Surrogate-model predictions

According to ML-predicted r2SCAN, Cu hopping between interstitial positions in monoclinic HfO2 (-1 charge state) has a migration barrier of 2.04 eV.

According to ML-predicted HSE06, C on Si's site next to Lu on Si's site in diamond cubic Si in Fd-3m (remark: shallow levels aren't counted) has a transition level ε(-1/0) measured from the VBM of 0.49 eV.

According to ML-estimated HSE06, interstitial H next to interstitial vanadium (V, which isn't a vacancy) in zinc-blende SiGe in F-43m (an ordered alloy) has a binding energy (n-type limit, EF = Ec, positive = bound) of 1.04 eV.

At the estimated HSE06 level, the Si_N-S_N complex in 2H-AlN shows a binding energy (S_N• + Si_N′ → (S_N–Si_N)×, positive = bound) of 0.56 eV.

At the estimated HSE06 level, As on N's site next to interstitial K in wurtzite GaN in P63mc (remark: shallow levels aren't counted) shows a transition level ε(+1/+2) measured from the VBM of 0.05 eV.

At the ML-HSE06 level, the H_i-V_O complex in low quartz (SiO2) shows a binding energy (V_O× + H_i′ → (V_O–H_i)′, positive = bound) of 0.18 eV.

At the ML-estimated HSE06 level, the Co_i-Re_B complex in BN in F-43m, cubic shows a binding energy (Re_B× + Co_i× → (Re_B–Co_i)×, positive = bound) of 2.23 eV.

At the ML-HSE06 level, the F_i-I_O complex in hexagonal La2O3 (remark: shallow levels aren't counted) shows a transition level ε(+4/+6) measured from the VBM of 0.24 eV.

At the ML-predicted HSE06 level, the C_O-As_O complex in romarchite (SnO) (remark: shallow levels aren't counted) shows a transition level ε(-1/+3) measured from the VBM of 0.47 eV.

At the ML-predicted HSE06 level, the P_Al-Ca_Al complex in alpha-Al2O3 in R-3c, rhombohedral (remark: shallow levels aren't counted) shows a transition level ε(+1/+2) measured down from the CBM of 7.74 eV.

According to estimated HSE06, vanadium hopping between interstitial positions in zircon-type ZrSiO4 (neutral) has a migration barrier of 0.82 eV.

At the ML-predicted HSE06 level, the Li_i-Ta_Be complex in alpha-BeO (remark: shallow levels aren't counted) shows a transition level ε(-3/-2) measured from the VBM of 9.26 eV.

According to ML-predicted HSE06, vanadium migration by the vacancy mechanism in SiC in F-43m (3C, on C's site, paired with a vacancy of C, charge 0) has a migration barrier of 4.43 eV.

According to surrogate HSE06, B on Sc's site next to interstitial Mn in cubic Sc2O3 in Ia-3 has a binding energy (neutral pair from neutral constituents, positive = bound) of 1.41 eV.

At the surrogate HSE06 level, the Li_Mo-Ga_Mo complex in 2H-MoS2 shows a binding energy (n-type limit, EF = Ec, positive = bound) of -1.42 eV.

According to ML-HSE06, the Na_i-C_N complex in β-Si3N4 (remark: shallow levels aren't counted) has a transition level ε(-2/0) measured down from the CBM of 0.39 eV.